Estimated by a model fitted to DFT

1. P4132 Mo3Al2C(110) on P212121 KAs(001): ML-predicted r2SCAN+rVV10 (remark: this method failed a lab check: work of separation) ideal work of separation (W$_{sep}$) 0.98 J/m²
2. orthorhombic ZnSb (001) covered by hexagonal Zr (0001): ML-predicted r2SCAN+rVV10 (remark: this method failed a lab check: work of separation) ideal work of separation (W$_{sep}$) 2.37 J/m²